Surrogate-model predictions

## monoclinic HfO2, extra Cr atom between lattice sites with interstitial Cr as its nearest neighbour
ML-HSE06 results
binding energy associated with Cr_i(-1) + Cr_i(0) → Cr_i–Cr_i(-1): 0.83 eV